Pb (111)/BaF$_{2}$ (111) (fluorite structure) stack by ML-r2SCAN+rVV10 with HSE06 band edges -> n-type SBH 3.4 eV
orthorhombic Ag$_{3}$AsO$_{4}$ in Pmn2$_{1}$, #31 by ML-r2SCAN -> static dielectric constant ε$_{0}$ 11
rhombohedral SrMg$_{6}$CuSnRu in R$\bar{3}$m, #166 by ML-r2SCAN -> E$_{f}$ -0.2 eV per atom
junction between Cd$_{0.5625}$Zn$_{0.4375}$Se and Al$_{0.4375}$In$_{0.5625}$As, pseudomorphic on InP(110) by ML-HSE06 + spin-orbit coupling (remark: this method failed a lab check) -> conduction band lineup (In$_{0.5625}$Al$_{0.4375}$As measured from Zn$_{0.4375}$Cd$_{0.5625}$Se) 0.3 eV
I3Br8 in P21/c by ML-HSE06 -> electronic contribution to the dielectric constant 5.4
tetragonal intermetallic LaCo$_{2}$Ir$_{2}$ in I4/mmm, #139, migration of the La vacancy, path: the easiest by ML-r2SCAN on a learned potential's paths -> migration energy ΔE$_{m}$ 2.1 eV
Al9Si4Ga3 in P4/mmm, neutral Al vacancy, Al-rich by ML-r2SCAN -> formation enthalpy 0.1 eV
hexagonal K$_{3}$Sc$_{4}$Te$_{8}$ (potassium scandium telluride) in P6$_{3}$/mmc, #194, (21$\bar{3}$0) facet by ML-r2SCAN+rVV10 -> work function φ 4.4 eV